Surrogate-model predictions

With ML-estimated r2SCAN+rVV10, we obtain for Pnma Co2Si(101) on Im-3m Mo(100) a work of separation of 4.86 J m-2.
Calculations on the MoSi₂(001)/BaNb₇O₉(001) interface with ML-estimated r2SCAN+rVV10 yield a work of separation of 1.37 J m-2.
With ML-estimated r2SCAN+rVV10, we obtain for P63/mmc Ti2AlN(10-10) on I4/mmm Ba2ZrO4(110) (remark: this method failed a lab check: work of separation) a work of separation of 0.98 J m-2.
Calculations on Rh(001) bonded to ScN(001) with ML-estimated r2SCAN+rVV10 (remark: this method failed its lab check) yield a work of separation of 2.55 J m-2.
With ML-estimated r2SCAN+rVV10, we obtain for Fm-3m PrH2(111) on Pnma MoGe2(101) a work of separation of 2.22 J m-2.
With ML-estimated r2SCAN+rVV10, we obtain for the cubic C(111)/BaZrO₃(100) interface a work of separation of 1.27 J m-2.
Calculations on the Nb(100)/ScSb(100) interface with ML-estimated r2SCAN+rVV10 yield a work of separation of 2.31 J m-2.
Calculations on the SnO₂(100)/Na₂PtO₂(010) interface with ML-estimated r2SCAN+rVV10 yield a work of separation of 1.14 J m-2.
Calculations on the Mo₂C(010)/HgIn(011̄2) interface with ML-estimated r2SCAN+rVV10 yield a work of separation of 2.37 J m-2.
Calculations on Zn(0001) bonded to ZrC(110) with ML-estimated r2SCAN+rVV10 (remark: this method has passed no lab check, and failed one on pairs that react) yield a work of separation of 2.94 J m-2.
Calculations on the YbHg(110)/VTc(111) interface with ML-estimated r2SCAN+rVV10 yield a work of separation of 2.79 J m-2.
Calculations on the Mo(110)/YB₂(112̄0) interface with ML-estimated r2SCAN+rVV10 yield a work of separation of 3.72 J m-2.
Calculations on the LuMg(100)/NaInSe₂(112̄0) interface with ML-estimated r2SCAN+rVV10 (remark: this method failed a lab check: work of separation) yield a work of separation of 2.58 J m-2.
With ML-estimated r2SCAN+rVV10, we obtain for the Ta(100)/YPtSb(100) interface (remark: this method failed a lab check: work of separation) a work of separation of 2.84 J m-2.
Calculations on P-3m1 TiSe2(0001) on C2/m CuAl(001) with ML-estimated r2SCAN+rVV10 yield a work of separation of 1.18 J m-2.
Calculations on the Ti₃SiC₂(0001)/TbMg(111) interface with ML-estimated r2SCAN+rVV10 yield a work of separation of 3.4 J m-2.
Calculations on Pa-3 MgTe2(100) on R-3m B(01-12) with ML-estimated r2SCAN+rVV10 yield a work of separation of 2.04 J m-2.
Calculations on the SrMg(111)/Ta₅N₆(0001) interface with ML-estimated r2SCAN+rVV10 yield a work of separation of 2.2 J m-2.
With ML-estimated r2SCAN+rVV10, we obtain for the Ti₉Se₂(100)/tetragonal ZrO₂(100) interface (remark: this method failed a lab check: work of separation) a work of separation of 2.49 J m-2.
With ML-estimated r2SCAN+rVV10, we obtain for the CaAg(010)/CaZn₂As₂(101̄1) interface (remark: this method failed a lab check: work of separation) a work of separation of 1.02 J m-2.
Calculations on the AlGaN₂(100) [wurtzite (11-20)]/CaZnF₄(001) interface with ML-estimated r2SCAN+rVV10 yield a work of separation of 2.89 J m-2.
With ML-estimated r2SCAN+rVV10, we obtain for the CuPN₂(101)/Cu₂HgSiTe₄(110) interface a work of separation of 1.04 J m-2.
Calculations on the HfTe₃(001)/SrHfO₃(001) interface with ML-estimated r2SCAN+rVV10 (remark: this method failed a lab check: work of separation) yield a work of separation of 0.44 J m-2.
Calculations on Fm-3m NbN(100) on F-43m ZnTe(100) with ML-estimated r2SCAN+rVV10 (remark: this method failed a lab check: work of separation) yield a work of separation of 0.99 J m-2.